ML-r²SCAN with HSE06's shift predicts that amorphous Se$_{54}$Ga$_{26}$Ag$_{20}$ (remark: a learned potential made the glass; this method failed a lab check) has an estimated optical band gap (Tauc) of 1.4 eV.
ML-r²SCAN+rVV10 predicts that amorphous SiO$_2$-K$_2$O-Na$_2$O (20.8 mol% K$_2$O and 13.4 mol% Na$_2$O, balance SiO$_2$) (remark: a learned potential made the glass) has a modulus of elasticity in tension of 39 GPa.
ML-DFT-r2SCAN gives hexagonal Sc$_2$Be$_2$Se [P$\bar{6}$m2, No. 187] an estimated band gap of 0.0 eV.
ML-DFT-r2SCAN predicts that orthorhombic aluminum tantalate [C222$_1$, No. 20] has an electron effective mass m* of 1.3 m_e.